# Learned estimates of DFT results for real and hypothetical materials

1. Mg5Sb6Au in Immm, No. 71: ML-r2SCAN ħω_p 5.3 eV
2. Sr2ZnN2 (001)/barium orthotitanate (010) heterojunction: ML-r2SCAN+rVV10 with HSE06 band edges VBM of Sr2ZnN2 relative to Ba2TiO4 3.1 eV
3. Pd3Ag9Zn16 in F-43m, No. 216, (Ag_Zn + Zn_Ag) defect complex, charge: 0: ML-r2SCAN E_f (close antisite pair) -0.1 eV
4. β-In0.5Ga1.5O3/β-Al0.75Ga1.25O3 on β-Ga2O3(001): an ML model of a dielectric-dependent hybrid with spin–orbit coupling (remark: this method failed a lab check) CBM of β-Al0.75Ga1.25O3 relative to β-In0.5Ga1.5O3 1.0 eV
5. Bi-La-Hf-O glass (cation ratio Bi:La:Hf = 80:12:8): ML-r2SCAN (remark: a learned potential made the glass) static k value 24
6. F dissolved in Co (hcp) at 900 K: ML-r2SCAN Gibbs free energy of grain boundary segregation -1.1 eV
7. Hf2Ni3Zr in C2/m, No. 12, (100) slab: ML-RPBE RPBE ΔE_ads(*N) -1.8 eV
8. C2/m Ni3Sn4(20-1) on Pn-3m SiC2N4(111): ML-r2SCAN+rVV10 with HSE06 band edges (remark: this method failed a lab check) barrier height Φ_Bn 3.1 eV
9. Fe2GeIr5 in P-3m1, No. 164, (0001) slab: ML-r2SCAN electron work function 5.1 eV
10. W2Cs3O2N8 in Pmm2, No. 25, (100) slab: ML-r2SCAN surface energy 0.3 J/m²
11. silicon tantalum lanthanum oxide glass (Si0.5Ta0.3La0.2O2.05): ML-r2SCAN (remark: a learned potential made the glass) estimated electronic band gap taking tail states into account 4.1 eV
12. silicon tantalum oxide glass (Si0.66Ta0.34O2.17): ML-r2SCAN (remark: a learned potential made the glass) per-atom formation energy -2.9 eV/atom